Crystal	Space group	System	Theory	Remark	Result
Ni2ZnO3	Cmc21	Cr on Zn's site	ML-DD-RSH-CAM	further charges may be stable	(−/0) charge transition level above the VBM 4.14 eV
1L-α-In2Se3 (tetrahedral In down) in contact with PtTe2	-	-	ML-r2SCAN+rVV10 with HSE06 band edges	this method failed a lab check	n-type barrier height 0.39 eV